All results below come from a machine-learned surrogate that estimates what the named method would give; none is a calculation or measurement. Some random noise has been added.

According to surrogate r²SCAN, the interfacial work of separation for Sn(100) on Hf-terminated orthorhombic perovskite-type SrHfO3(101) with N at an areal density of 10.5 nm^-2 where the two meet (remark: not checked against measurements) equals about 0.1 J/m2.
The table lists the surrogate r²SCAN relaxed separation work for Cu(001) on Al-terminated 211 MAX-type V2AlC(0001) with B at 8.0 atoms per nm² trapped beneath the film (remark: not checked against measurements) as 2.4 J/m2.
The value we adopt for the surrogate r²SCAN relaxed work of separation (cost per unit area of detaching the film, with the impurity on the more favourable face) of the interface between Pd(111) and spinel-type MgAl2O4(001) containing 8.4 N atoms per square nanometre (remark: not checked against measurements) is 0.0 J/m2.
The table lists the surrogate r²SCAN relaxed work of separation (impurity left on the energetically preferred surface) for a layer of Cu(111) on a substrate of SrO-terminated cubic perovskite-type SrTiO3(001) with Mg at a dose of 9.2e14 cm^-2 sandwiched between them (remark: not checked against measurements) as 1.0 J/m2.
Applied to an overlayer of Cu(001) on pseudobrookite-type Ta3N5(110) with 6.2e14 Cl atoms per square centimetre at the buried interface (remark: this method failed its lab check), surrogate r²SCAN+rVV10 gives the relaxed work of separation (impurity left on the energetically preferred surface) as about 0.56 J/m2.
The surrogate r²SCAN prediction for the work of adhesion (energy per area to part the interface into relaxed surfaces, leaving the impurity where the energy is lower) of ilmenite-type ZnTiO3(0001) coated with Cu(111), with 1.2e15 Mn atoms per square centimetre at the boundary (remark: not checked against measurements) is 2.1 J/m2.
The relaxed separation work obtained with surrogate r²SCAN+rVV10 for a layer of Mo(110) on a substrate of pseudobrookite-type Ta3N5(110) with 3.6 atoms/nm² of O sandwiched between them (remark: this method failed its lab check) is about 1.83 J/m2.
The surrogate r²SCAN data give the relaxed work of adhesion for an overlayer of Tl(0001) on delafossite-type PtCoO2(11-20) with 1.4e15 atoms/cm² of H at the buried interface (remark: not checked against measurements) as about 0.72 J/m2.
The work of separation (relaxed separated slabs minus the joined interface, per unit area, with the impurity on its preferred side) obtained with surrogate r²SCAN for Cu(111) deposited over 0.55 ML of N on orthorhombic perovskite-type LaGaO3(100) (remark: not checked against measurements) is 0.2 J/m2.
The surrogate r²SCAN+rVV10 prediction for the work of separation (relaxed separated slabs minus the joined interface, per unit area, with the impurity on its preferred side) of In(101) on C-terminated ζ-Fe2N-type W2C(110) with 2/3 ML of B where the two meet (remark: this method has passed no lab check, and failed one on pairs that react) is 1.31 J/m2.
